crystal	space group	functional	ωp [eV]
Y11Zr7Pd	C2/c	ML-r2SCAN	1.6